Machine-learning estimates, not calculations

With ML-HSE06, we obtain for a vacancy on the Al sublattice and substitutional La on the Al site on neighbouring sites in 2H-AlN (remark: shallow levels aren't counted) a +1/0 level, VBM-referenced of 1.15 eV.
With surrogate HSE06, we obtain for a complex of substitutional B on the Ga sublattice and Sr at a Ga site in wurtzite GaN (P63mc) (remark: shallow levels aren't counted) a thermodynamic charge transition level (+1/0) from the valence band of 0.3 eV.
With estimated HSE06, we obtain for Be on Si's site next to interstitial Ni in 4H-SiC a binding energy for all-neutral constituents of 3.19 eV.
With ML-predicted HSE06, we obtain for a nearest-neighbor pair of Ca on the Hf site and B in place of one Hf atom in monoclinic HfO2 (P21/c) (remark: shallow levels aren't counted) a transition level above valence band (+1/0) of 0.7 eV.
Calculations on the F_As substitutional defect in the first coordination shell of a single Fe interstitial in zinc-blende GaAs with estimated HSE06 yield a binding energy at E_F = the conduction band's bottom of 1.03 eV.
With estimated HSE06, we obtain for a complex of tantalum on the hafnium site and a beryllium atom at an interstitial site in Hf0.5Zr0.5O2 in hafnia's polar orthorhombic form, with Hf and Zr in alternate (001) planes a binding energy (positive if they attract) (Fermi level at the conduction band's bottom) of 0.33 eV.
Calculations on a nearest-neighbor pair of a B_Zn substitution and As substituting for O in InGaZnO4 (P2/m) (an ordered alloy) with estimated HSE06 (remark: shallow levels aren't counted) yield a (+1/0) level measured from the valence band maximum of 1.81 eV.
Calculations on one As atom in place of a host B atom and a single Ti atom replacing B on neighbouring sites in bulk hexagonal BN with surrogate HSE06 yield a binding energy when E_F lies at mid-gap of 0.79 eV.
Calculations on a Mn atom at an interstitial site beside a Co_i interstitial in β-Ga2O3 with ML-estimated HSE06 yield a binding energy (positive if they attract) (Fermi level at mid-gap) of -1.08 eV.
Calculations on the nearest-neighbour configuration of a single N atom replacing O and Y at a site normally held by Al in θ-Al2O3 with surrogate HSE06 (remark: shallow levels aren't counted) yield a transition level above valence band (+3/+2) of 0.46 eV.
With surrogate HSE06, we obtain for Br on S's site next to interstitial Na in bulk 2H-MoS2 an equilibrium binding energy at mid-gap of -0.44 eV.
Calculations on C on F's site next to N on F's site in fluorite CaF2 with ML-estimated HSE06 yield a binding energy (positive if they attract) (C_F(0) + N_F(-1) → C_F–N_F(-1)) of 3.2 eV.
With estimated HSE06, we obtain for the nearest-neighbour configuration of Ca substituting for Zr and substitutional Sn on the Zr site in monoclinic ZrO2 a neutral complex dissociation energy of 0.41 eV.
With ML-HSE06, we obtain for Y on the In sublattice in the first coordination shell of Zr at a site normally held by In in bixbyite In2O3 a binding energy of the complex formed via Y_In(0) + Zr_In(+1) → Y_In–Zr_In(+1) of 0.07 eV.
With surrogate HSE06, we obtain for Ta replacing a Zn atom beside Al on the Zn site in wurtzite ZnO a binding energy for all-neutral constituents of -0.5 eV.
With ML-predicted HSE06, we obtain for a vacancy of O next to interstitial C in HfSiO4 (I41/amd) a binding energy for v_O(+2) + C_i(0) → v_O–C_i(+2) of 2.78 eV.
With estimated HSE06, we obtain for Pd_int in charge state +3 in SnO2 (rutile) a diffusion barrier of 0.98 eV.
Calculations on the Be_Si substitutional defect next to a vacancy left by a missing O atom in α-quartz SiO2 with surrogate HSE06 yield a binding energy at E_F = the valence band's top of 2.17 eV.